Estimates, from a fitted model

For each compound: ML-estimated Hill shear modulus [GPa]; ML-estimated polycrystalline bulk modulus [GPa]
TlCr0.9Fe0.1O3 | 69 177
Mn2Ge2Ru3O12 | 61 146
Ti3Si0.39Sn0.61C2 | 120 170
K2W9S11 | 30 55
CoCl3 | 14 23.1
sulfur(IV) chloride | 4.2 7.4
EuNi4Sb11.75Ir0.25 (Im-3, cubic) | 44 86
C5Gd4 | 59 104